Formula; Symmetry; Method; ρλ along the worst axis [×10⁻¹⁶ Ω m²]
Ti4GaSnN2; P-6m2; ML-r2SCAN; 29.7